Surrogate-model predictions

ML-r2SCAN+rVV10 gives P42/mnm IrO2(101) on P-3m1 MgO2H2(0001) (remark: this method failed a lab check: work of separation) an ideal work of separation of 0.52 J/m^2.
ML-r2SCAN+rVV10 gives ZrS(001) (P4/nmm) covered by ZrN(100) (Fm-3m) an ideal work of separation of 1.16 J/m^2.